Approximate values from a learned model:

La5Cu19P12 in P-62m, (0001) surface; ML-DFT (r2SCAN); adsorption energy of O by r2SCAN -0.67 eV
Y2WO6 in C2/c, No. 15, (10-1) surface plane; an ML model of the study of adsorption in HSE06 (starting from r2SCAN's structures); adsorption energy of H by HSE06 0.10 eV
CoSb2O6 in P42/mnm, (100) surface; an ML model of the study of adsorption in HSE06+D4 (starting from r2SCAN's structures); adsorption energy of H2O by HSE06+D4 -1.21 eV
Ba3Tm2Ge3O12 in Ia-3d, No. 230, (110) surface plane; ML-RPBE; adsorption energy of COOH by RPBE -0.52 eV
AgSnSe2 in I4_1/amd, No. 141, (101) surface plane; ML-DFT (r2SCAN); adsorption energy of H by r2SCAN 0.15 eV
Ir4Pd5 in I4/mmm, No. 139, (103) surface plane; ML-RPBE; adsorption energy of H by RPBE -0.44 eV
Rb2TiO3 in C2/c, No. 15, (021) surface plane; ML-RPBE; adsorption energy of N by RPBE 2.19 eV
LiRh4Ni3 in Im-3m, No. 229, (110) surface plane; an ML model of the study of adsorption in HSE06 (starting from r2SCAN's structures); adsorption energy of S by HSE06 -2.42 eV